Estimated by a model fitted to DFT

rhombohedral perovskite LaAlO3, Ge on La's site next to Ti on La's site by ML-estimated HSE06 => equilibrium binding energy at mid-gap 0.35 eV
monoclinic Ga2O3, nearest-neighbour pair of Si at a site normally held by Ga and P occupying one Ga site by surrogate HSE06 => binding energy with pair and constituents neutral 0.21 eV
monoclinic HfO2 (space group P21/c), In on the Hf site next to a N atom at an interstitial site by ML-HSE06 (remark: shallow levels aren't counted) => +2/+1 thermodynamic level (from VBM) 1.36 eV
hafnon, HfSiO4, vacant O site beside Se replacing an O atom by ML-estimated HSE06 => charge-conserving binding energy for Se_O(+1) + v_O(+2) → Se_O–v_O(+3) 0.5 eV
rutile SnO2, In_Sn-Si_O pair by ML-HSE06 => neutral binding energy 2.68 eV
quartz (SiO2) (space group P3221), nearest-neighbor pair of cadmium replacing a silicon atom and beryllium at a silicon site by surrogate HSE06 => binding energy (positive if they attract) (Be_Si(-1) + Cd_Si(-1) → Be_Si–Cd_Si(-2)) 0.88 eV
w-AlN, Zn_Al substitution paired with an O interstitial by ML-HSE06 (remark: shallow levels aren't counted) => -1/-3 charge-state transition energy above the VBM 3.68 eV
zircon, ZrSiO4, P_Zr-Y_Zr complex by ML-estimated HSE06 => binding energy (positive if they attract) (P_Zr(+1) + Y_Zr(-1) → P_Zr–Y_Zr(0)) 0.5 eV
α-Al2O3, Li on the Al sublattice paired with a single P atom replacing O at nearest-neighbour distance by ML-HSE06 (remark: shallow levels aren't counted) => charge transition level (-2/-3) below the conduction band minimum 3.24 eV
4H-SiC, N_Si-Ti_Si pair by ML-estimated HSE06 (remark: shallow levels aren't counted) => depth of the +1/0 level below the CBM 1.31 eV
bulk 2H-WSe2, Be_W-Re_W pair by estimated HSE06 (remark: shallow levels aren't counted) => ε(-1/-2) referenced to the valence band edge 0.98 eV
InGaZnO4 (space group P2/m), substitutional calcium on the gallium sublattice paired with a Li_Zn substitution, an ordered alloy by ML-predicted HSE06 => stabilization energy of the pair in Ca_Ga(0) + Li_Zn(0) → Ca_Ga–Li_Zn(0) 0.47 eV
NiSi (space group Pnma), Ca hopping via vacancies, orthorhombic, on Si's site, paired with a vacancy of Si by surrogate r2SCAN => long-range migration barrier 2.08 eV
diamond cubic Si (space group Fd-3m), Se on Si's site next to interstitial Mn by estimated HSE06 => binding energy (attraction positive) for Se_Si(0) + Mn_i(+1) → Se_Si–Mn_i(+1) 1.14 eV
ZnO, 0 state of the Ge_Zn-V_Zn pair, wurtzite by ML-r2SCAN => long-range migration barrier 1.72 eV
ZrO2 (space group P42/nmc), interstitially diffusing W in the +2 charge state, tetragonal by surrogate r2SCAN => migration enthalpy 2.13 eV